Surrogate-model predictions

When a single Si atom replacing Hf paired with the Li interstitial at nearest-neighbour distance in monoclinic HfO2 (P21/c) is calculated with ML-HSE06 (remark: shallow levels aren't counted), the thermodynamic charge transition level (+1/0) from the valence band is 4.52 eV.
When Nb on Zr's site next to interstitial Cl in monoclinic ZrO2 (P21/c) is calculated with ML-predicted HSE06 (remark: shallow levels aren't counted), the +2/+1 charge-state transition energy above the VBM is 2.17 eV.